These calculated values have been blurred a little, so none is exact

Calculations on substitutional Au next to substitutional Te (Au_Si–Te_Si) in Si with approximate HSE06 yield an Eb (energy cost of separating the pair) for neutral pair from neutral constituents of 1.72 eV.

With approximate HSE06, we obtain for Y on the Hf site next to Y on the Hf site (Y_Hf–Y_Hf) in monoclinic HfO2 (P21/c, monoclinic) an Eb (energy cost of separating the pair) for Y_Hf′ + Y_Hf′ -> (Y_Hf–Y_Hf)′′ of -0.17 eV.

Calculations on Ge on the Al site next to Ti on the Al site (Ge_Al–Ti_Al) in corundum (Al2O3) with approximate HSE06 (remark: some electrons of Ge_Al(-3) may be the host's own) yield an Eb (energy cost of separating the pair) for Ge_Al′′′ + Ti_Al′ -> (Ge_Al–Ti_Al)′′′′ of -0.09 eV.

With approximate HSE06, we obtain for substitutional Sn next to a H interstitial (Sn_Ge–H_i) in Ge an Eb (energy cost of separating the pair) for Sn_Ge^× + H_i^• -> (Sn_Ge–H_i)^• of -0.24 eV.

With approximate HSE06, we obtain for Cd on the Ga site next to Zn on the Ga site (Cd_Ga–Zn_Ga) in GaP an Eb (energy cost of separating the pair) for Fermi energy at the conduction band edge of -0.24 eV.

Calculations on As on Si's site next to P on Si's site in α-quartz SiO2 (P3221) with approximate HSE06 (remark: the host may rearrange around As_Si–P_Si(-2)) yield an Eb (energy cost of separating the pair) for As_Si′ + P_Si′ -> (As_Si–P_Si)′′ of 0.52 eV.

With approximate HSE06, we obtain for Ca on the Al site next to Ca on the Al site (Ca_Al–Ca_Al) in AlN an Eb (energy cost of separating the pair) for Ca_Al′ + Ca_Al^× -> (Ca_Al–Ca_Al)′ of 0.24 eV.

Calculations on S on the P site next to Sn on the In site (S_P–Sn_In) in InP with approximate HSE06 yield an Eb (energy cost of separating the pair) for S_P^• + Sn_In^• + 2 e⁻ -> (S_P–Sn_In)^× of 0.35 eV.

Calculations on Mg on Ga's site next to Si on Ga's site in β-Ga2O3 (C2/m) with approximate HSE06 yield an Eb (energy cost of separating the pair) for neutral pair from neutral constituents of 3.96 eV.

Calculations on La on the Zr site next to an O monovacancy (La_Zr–V_O) in monoclinic ordered Hf0.5Zr0.5O2 (Pc, monoclinic) (an ordered alloy) with approximate HSE06 yield an Eb (energy cost of separating the pair) for neutral pair from neutral constituents of 3.67 eV.

With approximate HSE06, we obtain for La on Zr's site next to Sc on Zr's site in monoclinic ZrO2 (P21/c) (remark: the host may rearrange around La_Zr–Sc_Zr(+1); a lower state of La_Zr–Sc_Zr(+1) may be missing; the host may rearrange around La_Zr(+2); the host may rearrange around Sc_Zr(+1)) an Eb (energy cost of separating the pair) for Fermi level at the host's own trapped hole's level of 1.53 eV.

Calculations on Ge on the Ga site next to a F interstitial (Ge_Ga–F_i) in GaN with approximate HSE06 (remark: F_i can rearrange into a lower defect) yield an Eb (energy cost of separating the pair) for Ge_Ga^• + F_i′ -> (Ge_Ga–F_i)^× of 0.37 eV.

With approximate HSE06, we obtain for P on the Si site next to Ti on the Hf site (P_Si–Ti_Hf) in hafnon (HfSiO4) (remark: P_Si–Ti_Hf(-5) may not be converged; some electrons of P_Si(-5) may be the host's own; P_Si(-5) may not be converged) an Eb (energy cost of separating the pair) for Fermi energy at the conduction band edge of -1.55 eV.

Calculations on B on the C site next to B on the Si site (B_C–B_Si) in 3C-SiC with approximate HSE06 yield an Eb (energy cost of separating the pair) for B_C^• + B_Si^× -> (B_C–B_Si)^• of 1.51 eV.

With approximate HSE06, we obtain for Mg on the B site next to a N monovacancy (Mg_B–V_N) in h-BN (P63/mmc, hexagonal) an Eb (energy cost of separating the pair) for Mg_B′ + V_N′ -> (Mg_B–V_N)′′ of 2.68 eV.

Calculations on Be on the B site next to an As monovacancy (Be_B–V_As) in cubic BAs (F-43m, cubic) with approximate HSE06 (remark: Be_B–v_As can rearrange into a lower defect; v_As(+1) can rearrange into a lower defect) yield an Eb (energy cost of separating the pair) for Be_B′ + V_As^• -> (Be_B–V_As)^× of 1.64 eV.